At the ML model of the study of a defect (r2SCAN, against HSE06's band edges, with one trapped carrier's self-interaction removed) level, substitutional La on the Ca site in CaGa2O4 (Pnma, No. 62) (remark: further charges may be stable) shows an E_f(defect) at E_F = (E_V + E_C)/2 for the most favorable chemical potentials of -0.14 eV.

According to ML-r2SCAN with HSE06 band edges, O vacancy in K4TaNb3O12 (R3) (in the growth that favours it most) (remark: further charges may be stable) has a defect formation energy at mid-gap of -1.45 eV.

According to ML-r2SCAN+rVV10 with HSE06 band edges, a Mg self-interstitial in Mg2TeSe (I-42d, No. 122) (defect formation energy minimized over growth conditions) (remark: further charges may be stable) has a defect formation energy at mid-gap of 0.59 eV.

At the ML-r2SCAN with HSE06 band edges level, Mg vacancy in Sr2MgTeO6 (C2/m) (in the growth that favours it most) (remark: further charges may be stable) shows a defect formation energy at mid-gap of 1.23 eV.

At the ML-r2SCAN with HSE06 band edges level, the Ag interstitial in CaTiTeO6 (P312, No. 149) (defect formation energy minimized over growth conditions) (remark: further charges may be stable) shows a defect formation energy at mid-gap of 1.41 eV.

According to ML-r2SCAN+rVV10 with HSE06 band edges, substitutional As on the Se site in AgCo4GaSe8 (F-43m, No. 216) (defect formation energy minimized over growth conditions) (remark: further charges may be stable) has a defect formation energy at mid-gap of 0.84 eV.

According to ML-r2SCAN with HSE06 band edges, the O vacancy in Sn2OBr2 (C2/m, No. 12) (defect formation energy minimized over growth conditions) (remark: further charges may be stable) has a defect formation energy at mid-gap of 1.12 eV.

According to ML-r2SCAN with HSE06 band edges, substitutional Ca on the La site in La3YO6 (Ia-3, No. 206) (defect formation energy minimized over growth conditions) (remark: further charges may be stable) has a defect formation energy at mid-gap of 0.29 eV.